Estimates for ideal, clean interfaces

compound, functional, remark, result
P4/nmm lanthanum oxyfluoride (001) with a Pbca palladium diselenide (001) overlayer, estimated r2SCAN+rVV10, -, interface separation energy 0.48 J/m²
Pm-3m uranium trioxide (100) with a Pm-3m SrTl (110) overlayer, estimated r2SCAN+rVV10, this method failed a lab check: work of separation, interface separation energy 1.83 J/m²
I4/mmm Sr2ZnN2 (001) with a Pnma Ba3GeO (010) overlayer, estimated r2SCAN+rVV10, -, interface separation energy 0.78 J/m²
Cmcm Gd3NbO7 (100) with a F-43m SiGe (110) overlayer, estimated r2SCAN+rVV10, -, interface separation energy 1.43 J/m²
Pm-3m NdB6(111) on P6222 NbGe2(0001), estimated r2SCAN+rVV10, -, interface separation energy 2.27 J/m²
P6_3/mmc Ta4AlC3 (0001) with a P4/mmm CoPt (001) overlayer, estimated r2SCAN+rVV10, -, interface separation energy 5.78 J/m²
Fm-3m zirconium nitride (100) with an I4/mmm tungsten disilicide (110) overlayer, estimated r2SCAN+rVV10, -, interface separation energy 2.5 J/m²
Pnma sodium magnesium fluoride (001) with a Fm-3m xenon (110) overlayer, estimated r2SCAN+rVV10, -, interface separation energy 0.15 J/m²
Bi(0001) on LaInO3(100) (orthorhombic perovskite structure), estimated r2SCAN+rVV10, this method failed a lab check: a work of adhesion's change between two substrates, work of interfacial separation per unit area 0.5 J/m²
Pmn2_1 Te2SO7 (010) with an I4/mmm tungsten disilicide (001) overlayer, estimated r2SCAN+rVV10, this method failed a lab check: work of separation, interface separation energy 0.81 J/m²
P-62m Pt2Ge (10-10) with a P6_3/mmc zirconium (10-10) overlayer, estimated r2SCAN+rVV10, -, interface separation energy 4.86 J/m²
Im-3m Nb(110) on Fm-3m Rh(110), estimated r2SCAN+rVV10, -, interface separation energy 5.76 J/m²